At the ML-DFT (r2SCAN) level, largely disordered TaPb on amorphous HfSiO4 (remark: a learned potential made the glass) shows a unrelaxed work of separation of 0.4 J/m². According to ML-DFT (r2SCAN), crystalline TiYN2 on amorphous ZrO2 (remark: a learned potential made the glass) has a unrelaxed work of separation of 2.4 J/m².